Properties predicted by machine learning for possibly hypothetical materials (not simulated directly).

When B$_{2}$TeF$_{6}$ (P2$_{1}$) is calculated with ML-r2SCAN+rVV10, the m$_{h}$* is 2.4 mₑ.
We ran ML-r2SCAN+rVV10 on C$_{11}$H$_{12}$N$_{2}$Rh (P2$_{1}$) and found that its m$_{h}$* is 11 mₑ.
We ran ML-HSE06 with spin–orbit coupling on Sb4GeSe7 (Pa-3) and found that its m$_{h}$* is 0.7 mₑ.
When C$_{26}$Li$_{24}$Cl$_{2}$NiO$_{2}$S$_{4}$ (P-1) is calculated with ML-r2SCAN+rVV10, the m$_{h}$* is 2.9 mₑ.
We ran ML-r2SCAN+U on Na$_{2}$AlCrO$_{4}$ (P2/m) and found that its m$_{h}$* is 4 mₑ.
We ran ML-r2SCAN meta-GGA on YMgAlGeO6 (P21/c) and found that its m$_{h}$* is 5 mₑ.
We ran ML-r2SCAN+rVV10 on C$_{22}$H$_{13}$ClN$_{2}$ (P-1) and found that its m$_{h}$* is 6 mₑ.
When Ge$_{13}$H$_{14}$O$_{3}$ (Pa-3) is calculated with ML-r2SCAN+rVV10, the m$_{h}$* is 2.7 mₑ.